Approximate values from a learned model for materials that may not exist (not calculations).

Calculations on Al1 Ir1 Pt1 Re1 (#119) with ML-r2SCAN yield a real part of the dielectric function at 633 nm of 12.2.